## junction between In0.0625Al0.3125Ga0.625Sb and In0.25Al0.75As0.625Sb0.375 (substrate: In0.25Ga0.75As(110))
ML-HSE06 with spin–orbit coupling results
remark: this method failed a lab check
band offset CBM(In0.25Al0.75As0.625Sb0.375) − CBM(In0.0625Al0.3125Ga0.625Sb): 0.10 eV

## amorphous Ni52Ge40Hf8 oxide
ML-r2SCAN+rVV10 results
remark: a learned potential made the glass
modulus of elasticity in tension: 93 GPa

## Ga4InAgSe8 in C2, #5
ML-r2SCAN+rVV10 results
hole mass: 1.02 m_0

## Mn5Hf4Er6C12Se8 (3 1 0) in Pn-3m, #224
ML-PBEsol results
workfunction: 3.93 eV